# A fitted model's guesses for materials that may not exist (not simulated directly)

We ran ML-r2SCAN+rVV10 on ordered SnS0.75Se0.25 (space group Cmmm) and found that its θ_D is 270 K. When Br1 Ca2 Cl1 Cu1 O2 (space group I4mm) is calculated with ML-r2SCAN+rVV10, the density-of-states mass m_d* for holes is 2.61 mₑ. We ran ML-r2SCAN meta-GGA on B1 Ba2 Pt6 Si1 (space group R-3m) and found that its single-crystal elastic constant C12 is 103 GPa. When B2 Cu3 O6 (space group P-1) is calculated with ML-r2SCAN+U, the electron effective mass m_e* along the c direction is 9.7 mₑ.